| compound | symmetry | functional | result |
|---|---|---|---|
| TaZnAsO6 | P-31c | ML-DFT (r2SCAN) | birefringence 0.275 |
| Rh2GaLaS6 | P2_1/m | ML-DFT (r2SCAN) | estimated band gap with spin-orbit coupling 1.10 eV |